Machine-learning estimates, not calculations

Formula	Symmetry	System	Theory	Remark	Result
ferroelectric orthorhombic hafnium oxide	-	Se_O–Hf_i center	ML-predicted hybrid DFT (HSE06)	shallow levels aren't counted	(4+/2+) transition level above the valence band 3.74 eV
alpha-quartz silica	P3_221, trigonal	Na_Si–F_i center	ML-estimated hybrid DFT (HSE06)	shallow levels aren't counted	(3−/4−) transition level above the valence band 4.9 eV
β-Si3N4	P63/m	Ag on Si's site next to Si on N's site	ML-estimated hybrid DFT (HSE06)	shallow levels aren't counted	(2+/1+) double donor level above the valence band 1.39 eV
HfZrO4 (HZO)	Pc, monoclinic	P_Zr–V_Zr center, chemically ordered alloy	ML-estimated hybrid DFT (HSE06)	shallow levels aren't counted	(0/1−) acceptor level above the valence band 1.65 eV
4H-silicon carbide	-	Mg_Si–Fe_i center	ML-hybrid DFT (HSE06)	shallow levels aren't counted	(1+/0) donor level above the valence band 0.44 eV